# Machine-learning estimates for real and hypothetical materials

orthorhombic TaPdSi in Pnma, Ta_Pd + Pd_Ta antisite pair, charge: 0 by ML-r2SCAN → ΔE for site exchange of a nearby atom pair 1.31 eV
monoclinic MnIBr₂ in Cm by ML-r2SCAN+U+rVV10 → Drude plasma energy ħΩ_p 1.53 eV
tetragonal Sr₂Ru₃In₄La in P4̄m2 by ML-r2SCAN → B0 67 GPa
F4̄3m AlP (111)B/Pnnm FeSe₂ (010) heterojunction by ML-r2SCAN+rVV10 with HSE06 band edges → valence band discontinuity ΔEv (positive if higher in AlP) -0.79 eV
cubic CrCd₃Ag₄TeS₈ in F4̄3m by ML-r2SCAN → predicted energy gap 0.00 eV
LaGaO₃–LaScO₃ heterointerface grown on SrHfO₃(001) by an ML model of a dielectric-dependent hybrid+SOC (remark: this method failed a lab check) → conduction band discontinuity ΔEc (positive if higher in LaScO₃) 0.88 eV
largely disordered La₃Cu on amorphous Al₂O₃, interfacial oxygen 2 nm⁻² by ML-r2SCAN (remark: a learned potential made the glass) → unrelaxed work of adhesion 3.75 J/m²
Ta (110) bonded to IrO₂ (100) by ML-r2SCAN+rVV10 (remark: this method failed a lab check) → ideal work of separation (W_sep) 5.78 J/m²
SrCaCu2As2 in Pnma by ML-GW (G0W0@r2SCAN) → predicted energy gap 0.53 eV
Gd2FeNi in P63/mmc, (10-13) surface by ML-r2SCAN → work function Φ 3.09 eV
tetragonal PdPtAl₄ in P4/mmm by ML-r2SCAN → Drude plasma energy ħΩ_p 7.77 eV
K2Ga4O7 in P-31m by ML-r2SCAN+rVV10 → predicted energy gap 3.72 eV
orthorhombic NaCaInWO₆ in Pna2₁ by ML-r2SCAN → formation energy from the elements -2.43 eV/atom
orthorhombic Cs₂RbTeF in Imma, (011) face by ML-r2SCAN → ionisation energy 2.78 eV
tetragonal Hf₅Co₂AgTe₃N₄ in P4mm, Ag_Co + Co_Ag antisite pair, charge: 0 by ML-r2SCAN → ΔE for site exchange of a nearby atom pair 0.42 eV
monoclinic RhPTe in P2₁/c, V_Te by ML-r2SCAN with HSE06 band edges (remark: further charges may be stable) → transition level ε(+/0) measured from the VBM 0.39 eV